According to ML-r2SCAN with HSE06 band edges, a C_O center in P2Te2O9 (#9) (remark: further charges may be stable) has an ε(0/-) − E_v of 2.61 eV.

At the ML-r2SCAN+rVV10 level, MnCs2S2 (#72) (remark: without LO-TO splitting) shows an ω_max(Γ) of 297 1/cm.

According to ML-HSE, Ti3Li6Ge6N14 (#4) has an estimated band-gap energy of 3.91 eV.

At the ML-HSE level, Ga6ZnPb5S15 (#40) shows a high-frequency dielectric constant of 6.51.